These calculated values have been blurred a little, so none is exact

crystal & symmetry & system & method & remark & result \\
\hline
zinc-blende AlAs & - & single C atom replacing As next to the V_As defect & approximate HSE06 & - & binding energy (positive if they attract) (C_As(-1) + v_As(+3) → C_As–v_As(+2)) 0.84 eV \\
monoclinic ZrO2 & P21/c & C substituting for O paired with one Y atom in place of a host Zr atom at nearest-neighbour distance & approximate HSE06 & - & binding energy for C_O(-2) + Y_Zr(-1) → C_O–Y_Zr(-3) -0.78 eV \\
monoclinic HfO2 & - & complex of Mg on the Hf sublattice and S substituting for O at nearest-neighbour separation & approximate HSE06 & Mg_Hf–S_O(+4) may not be converged & binding energy (positive if they attract) (Mg_Hf(0) + S_O(+4) → Mg_Hf–S_O(+4)) 4.15 eV \\
rock-salt MgO & - & 1NN complex of a single N atom replacing O with a single Li atom replacing Mg & approximate HSE06 & - & binding energy for Li_Mg(0) + N_O(+3) → Li_Mg–N_O(+3) 3.2 eV \\